Note: every value here is a machine-learned estimate of the named method's result; none was calculated or measured. Some random noise has been added.

The ML-HSE06 value of the pair binding energy (neutral charge states, negative if unbound) for one B atom in an interstitial position directly beside Sr occupying one Si site in silicon is about 3.0 eV.
For the interfacial segregation energy for an interface between amorphous Sc0.9Al0.1O1.5 and Si(001) containing one In atom in place of a host Si atom (remark: an idealized interface; a learned potential made the glass), the ML-r2SCAN value is -0.5 eV.
The ML-r2SCAN data give the separation energy per unit area (after relaxation, impurity kept on the side that minimizes the energy) for a layer of Al(111) on a substrate of HfO2(001) (tetragonal zirconia structure) with B at an areal density of 9.4 nm^-2 sandwiched between them (remark: not checked against measurements) as 1.0 J/m2.
The neutral complex binding energy obtained with ML-HSE06 for SiGe, ordered as zinc blende (the real alloy is random) with H at a site normally held by Ge sitting right next to Co at an interstitial site is 3.4 eV.
With the ML-HSE06 functional, the complex binding energy (sum of the two neutral formation energies minus that of the neutral pair) for a single As atom replacing Mo immediately neighbouring the P_Mo substitutional defect in monolayer MoS2 works out to about 1.1 eV.
The ML-r2SCAN number for the energy of segregation (dopant at the optimal interface site minus dopant in the semiconductor) of a single Zn interstitial at the plane of contact between W (bcc) and Si(001) (remark: an idealized interface) is -1.6 eV.
Within the ML-HSE06 approximation, the total vacancy-dopant binding energy for a single SiN3V defect in Ge (Fd-3m) (remark: all defects neutral) takes the value 5.1 eV.
System: In substituting for Si with F substituting for Si as its nearest neighbour in Si (Fd-3m) (remark: all defects neutral); functional: ML-HSE06; pair binding energy: 1.85 eV.
Within ML-HSE06, the neutral-pair binding energy (positive when the pair is more stable than its separate neutral parts) for the first-neighbour pair formed by one Ni atom in an interstitial position and O on the Ge sublattice in SiGe, ordered as zinc blende (the real alloy is random) comes to 1.7 eV.
The value we adopt for the ML-r2SCAN+rVV10 relaxed work of adhesion of CoAl(110) deposited over an amount of H equivalent to 1/3 ML on Mo-ended A15-type Mo3Si(001) (remark: this method has passed no lab check, and failed one on pairs that react) is 2.94 J/m2.
Note on Al substituting for Si at the junction of YPt2 and Si(110) (remark: an idealized interface): segregation energy with ML-r2SCAN is -1.2 eV.
Estimated relaxed work of separation (cost per unit area of detaching the film, with the impurity on the more favourable face) for MoO2(-101) (tugarinovite structure) coated with Cu(111), with O at 9.9 atoms per nm² at the boundary (remark: this method has passed no lab check, and failed one on pairs that react) (ML-r2SCAN+rVV10): 2.6 J/m2.
Our ML-r2SCAN estimate of the relaxed work of separation (impurity left on the energetically preferred surface) for a film of Ag(001) on tetragonal zirconia-type ZrO2(001) with Mn at a coverage of 1 ML at the interface (remark: not checked against measurements) is 2.16 J/m2.
For the pair binding strength (energy by which the neutral pair lies below its separate neutral constituents) of the Ti_i defect and Ta substituting for Zn on neighbouring sites in zinc-blende ZnSe, ML-HSE06 yields 1.58 eV.
System: a single Nb interstitial next to substitutional Sn on the Si site in SiGe, ordered as zinc blende (the real alloy is random) (remark: all defects neutral); functional: ML-HSE06; pair binding energy: -0.2 eV.
